Machine-learning estimates, not calculations

According to ML-estimated r²SCAN+rVV10, R-3c Ga2O3(01-12) on R-3 MgPSe3(0001) has a separation work of 0.4 J/m^2.

At the ML-estimated r²SCAN+rVV10 level, the Mo5Si3(101)–Mo(110) interface (remark: this method has passed no lab check, and failed one on pairs that react) shows an ideal work of separation (W_sep) of 4.7 J/m^2.

According to ML-estimated r²SCAN+rVV10, the W2B(101)–La(001) interface (remark: this method has passed no lab check, and failed one on pairs that react) has an ideal work of separation (W_sep) of 3.4 J/m^2.

At the ML-estimated r²SCAN+rVV10 level, P4/mcc NbTe4(100) on a P63/mmc Zr2N2S(0001) substrate (remark: this method failed a lab check: work of separation) shows a separation work of 0.5 J/m^2.

According to ML-estimated r²SCAN+rVV10, Fm-3m Li2O(111) on a R-3m RbHoSe2(0001) substrate has a separation work of 0.2 J/m^2.

At the ML-estimated r²SCAN+rVV10 level, R-3m Sb(01-15) on a Pnnm CaCl2(100) substrate (remark: this method failed a lab check: work of separation) shows a separation work of 0.2 J/m^2.

According to ML-estimated r²SCAN+rVV10, P4/mmm BaNb4O6(001) on a Fm-3m YB12(110) substrate has a separation work of 1.6 J/m^2.

According to ML-estimated r²SCAN+rVV10, Fddd TiSi2(010) on a P63/mmc AuSn(10-11) substrate has a separation work of 2 J/m^2.